Machine-learning estimates, not calculations

1. Pm-3m ScPt(110) on Pnma GdGaO3(110): surrogate r2SCAN+rVV10 (remark: this method failed a lab check: work of separation) work of separation 1.79 J/m²
2. film of tetragonal Fe2B (101) on cubic NbO (110): surrogate r2SCAN+rVV10 work of separation 2.35 J/m²
3. P21/m Ir4Si5(001) on Cmcm ZrSi(010): surrogate r2SCAN+rVV10 work of separation 3.19 J/m²
4. film of C15 ScNi2 (110) on orthorhombic ZrGeTe4 (010): surrogate r2SCAN+rVV10 (remark: this method failed a lab check: work of separation) work of separation 1.85 J/m²